At the ML-r2SCAN+rVV10 level, Pb(111) on Y2SiO5(−111) (X2 oxyorthosilicate structure) (remark: this method failed a lab check) shows a W_sep of 0.55 J m⁻². At the ML-r²SCAN level, TaC on GaAs(001) shows an interfacial energy of 1.28 J m⁻².